Source of all values: a machine-learned model estimating the named method's output, not calculations or measurements. Some random noise has been added.

With exchange and correlation described by ML-predicted r2SCAN, the bulk-to-interface transfer energy (dopant energy at the best interface site minus that in the semiconductor) for the MoSi2/Ge(001) heterointerface hosting Ga substituting for Ge (remark: an idealized interface) is -0.3 eV.
When TiN(110) (rock salt structure) coated with K(110), with 2.6e14 atoms/cm² of S at the boundary (remark: this method has passed no lab check, and failed one on pairs that react) is treated with ML-predicted r2SCAN+rVV10, the work of separation after relaxation is about 1.3 J/m2.
The entry for Sn at a site normally held by Ge adjacent to a single Ge vacancy in SiGe (F-43m) (remark: all defects neutral) records the ML-predicted HSE06 pair binding energy as 1.1 eV.
The predicted work of separation for Ti-ended Mn5Si3-type Ti5Si3(0001) coated with Sn(100), with 3.5 atoms/nm² of F at the boundary (remark: this method has passed no lab check, and failed one on pairs that react), using ML-predicted r2SCAN+rVV10, is 1.5 J/m2.
Modelling an extra Cu atom between lattice sites at the interface of Y3Si5 on Ge(110) (remark: an idealized interface) with ML-predicted r2SCAN, one finds that the interfacial dopant segregation energy is about -1.9 eV.
ML-predicted r2SCAN+rVV10 puts the relaxed separation work for In(101) on La-ended La2SiO5(010) (X1 oxyorthosilicate structure) with a sheet density of 5.7e14 O atoms per cm² trapped beneath the film (remark: this method failed a lab check: a work of adhesion's change between two substrates) at about 1.1 J/m².
For As at a site normally held by Ge directly beside a single Ni interstitial in SiGe (F-43m) (remark: all defects neutral), the pairwise binding energy at the ML-predicted HSE06 level of theory is about 0.1 eV.
We consider a film of Os(0001) on CrB-type VB(111) with B at a coverage of 0.56 ML at the interface (remark: this method has passed no lab check, and failed one on pairs that react), for which the ML-predicted r2SCAN+rVV10 relaxed adhesion energy (work per area to split the interface, minimized over which surface keeps the impurity) is about 5.40 J/m².
The table lists the ML-predicted HSE06 pairwise binding energy for bulk 2H-MoS2 containing Be occupying one Mo site and one Bi atom in place of a host S atom as nearest neighbours (remark: all defects neutral) as 1.3 eV.
Question: For substitutional Ga on the La site immediately neighbouring one Na atom in an interstitial position in hexagonal La2O3, what is the binding energy (neutral pair relative to its separate neutral parts, positive if bound) in ML-predicted HSE06? Answer: 1.39 eV.
The ML-predicted HSE06 value of the pairwise binding energy for one Y atom in place of a host Sr atom adjacent to a vacancy on the Sr sublattice in SrTiO3 (I4/mcm) (remark: all defects neutral) is 2.3 eV.
Density functional theory with ML-predicted r2SCAN+rVV10 puts the relaxed work of separation for the Na(110)/TiSi2(001) (C54 structure) boundary decorated with 10.2 atoms/nm² of Mn (remark: this method has passed no lab check, and failed one on pairs that react) at 1.7 J/m2.
The defect-pair binding energy (all species neutral, positive for attraction) for one Ta atom adsorbed on the sheet directly beside Na at a site normally held by W in monolayer WS2, according to ML-predicted HSE06, is 7.11 eV.
We consider substitutional Pt on the Si site with one Li atom in place of a host Ge atom as its nearest neighbour in SiGe, ordered as zinc blende (the real alloy is random), for which the ML-predicted HSE06 binding energy (energy released when two neutral defects form a neutral pair) is about 2.3 eV.
For one vanadium atom in an interstitial position and Co substituting for Si on neighbouring sites in SiGe, we find the ML-predicted HSE06 association energy (energy released on pairing, with all species neutral) to be about 2.6 eV.
Within the ML-predicted HSE06 approximation, the interstitial trapping energy for the P3V complex in germanium with Pd at an interstitial site attached (remark: all defects neutral) takes the value 3.3 eV.
